Estimated by a model fitted to DFT

Q: What does surrogate HSE06 give for the 1NN complex of one F atom in an interstitial position with the V_Mg defect in rock-salt MgO (remark: shallow levels aren't counted)?
A: The -2/-3 level relative to the VBM is 2.82 eV.

Q: What does ML-r2SCAN give for the +3 state of Br(i) in La2O3 (hexagonal)?
A: The activation energy for migration is 1.77 eV.

Task: estimate the surrogate HSE06 result for carbon replacing a silicon atom next to cobalt replacing a silicon atom in 4H-SiC [P63mc].
Answer: binding energy (positive if they attract) (Fermi level at the valence band's top) 0.29 eV

Task: estimate the estimated HSE06 result for one In atom in place of a host Hf atom immediately neighbouring one Li atom in place of a host Hf atom in monoclinic HfO2 (remark: shallow levels aren't counted).
Answer: transition level below conduction band (-1/-2) 4.28 eV

Task: estimate the ML-estimated HSE06 result for the C_Zn-Cr_i pair in wurtzite ZnO.
Answer: binding energy (attraction positive) for C_Zn(+2) + Cr_i(+1) → C_Zn–Cr_i(+3) 0.33 eV

Q: What does ML-HSE06 give for F in place of one O atom paired with Te at an O site in hexagonal GeO2?
A: The E_B (neutral) is 0.85 eV.

Task: estimate the surrogate HSE06 result for a germanium atom occupying a carbon site paired with a Co_i interstitial in diamond.
Answer: energy lowering upon pairing, Ge_C(0) + Co_i(-1) → Ge_C–Co_i(-1) 0.69 eV

Task: estimate the surrogate HSE06 result for the nearest-neighbour pair of Ga at a site normally held by Cu and the Cu monovacancy in cuprite (Cu2O).
Answer: fixed-charge binding energy (q = +1) 1.67 eV

Q: What does ML-predicted HSE06 give for As replacing an Al atom next to an In_Al substitution in α-Al2O3 (remark: shallow levels aren't counted)?
A: The transition level above valence band (-2/-3) is 7.84 eV.

Task: estimate the ML-HSE06 result for a complex of one C atom in place of a host O atom and the Y monovacancy at nearest-neighbour separation in bixbyite Y2O3.
Answer: binding energy (positive if they attract) (C_O(-2) + v_Y(-3) → C_O–v_Y(-5)) -1.75 eV

Q: What does ML-HSE06 give for a complex of Y substituting for Zr and B occupying one Hf site at nearest-neighbour separation in HfZrO4 [Pc] (an ordered alloy)?
A: The pair binding energy for a Fermi level at mid-gap is 0.27 eV.

Q: What does ML-predicted r2SCAN give for the -1 state of Br(i) in LaAlO3 (rhombohedral)?
A: The migration barrier is 1.19 eV.

Task: estimate the estimated HSE06 result for the first-neighbour pair formed by the In_Be substitutional defect and an interstitial Co atom in wurtzite BeO.
Answer: binding energy for E_F pinned at the conduction band's bottom 0.59 eV

Task: estimate the estimated HSE06 result for the first-neighbour pair formed by a single P atom replacing Si and W at a site normally held by Zr in ZrSiO4 [I41/amd] (remark: shallow levels aren't counted).
Answer: transition level for -1/-2 relative to the VBM 5.76 eV

Q: What does ML-estimated r2SCAN give for the Hf_C-V_C pair in rock-salt TaC?
A: The rate-limiting migration barrier is 4.19 eV.

Task: estimate the ML-estimated r2SCAN result for vanadium diffusing interstitially in zinc blende boron arsenide [F4̄3m] (triply positive).
Answer: migration barrier 2.46 eV

Q: What does estimated HSE06 give for a nearest-neighbor pair of a Na_i interstitial and a Mn atom occupying a Zn site in zinc-blende ZnSe (remark: shallow levels aren't counted)?
A: The ε(+1/0) referenced to the valence band edge is 1.44 eV.

Q: What does estimated HSE06 give for the nearest-neighbour configuration of a single Cu interstitial and the Te_Si substitutional defect in diamond cubic Si?
A: The binding energy when E_F lies at the valence band's top is -0.7 eV.

Q: What does estimated r2SCAN give for C substituting P and migrating via a P vacancy carrying total charge 0 in InP [F-43m] (zinc-blende)?
A: The long-range migration barrier is 2.22 eV.

Q: What does surrogate HSE06 give for the Sr_Zn substitutional defect with the Sr_Zn substitutional defect as its nearest neighbour in InGaZnO4 [P2/m] (an ordered alloy)?
A: The fixed-charge binding energy for Sr_Zn(0) + Sr_Zn(+1) → Sr_Zn–Sr_Zn(+1) is 0.14 eV.

Task: estimate the ML-HSE06 result for W at a site normally held by Zr adjacent to the Cl_O substitutional defect in monoclinic ZrO2 [P21/c].
Answer: binding energy (positive if they attract) (Fermi level at the host's own trapped hole's level) -0.9 eV

Task: estimate the ML-predicted HSE06 result for K on the Ce sublattice with the I_O substitutional defect as its nearest neighbour in cubic CeO2.
Answer: binding energy of the neutral pair 4.33 eV

Q: What does ML-estimated r2SCAN give for P migration by the vacancy mechanism in Ge [Fd-3m] (diamond-cubic, on Ge's site, paired with a vacancy of Ge, charge 0)?
A: The kinetic barrier to long-range diffusion is 1.37 eV.

Q: What does ML-HSE06 give for the Sc-on-Si substitution in the first coordination shell of a vacancy on the N sublattice in Si2N2O [Cmc21]?
A: The defect-pair binding energy for Sc_Si(-1) + v_N(-1) → Sc_Si–v_N(-2) is 0.14 eV.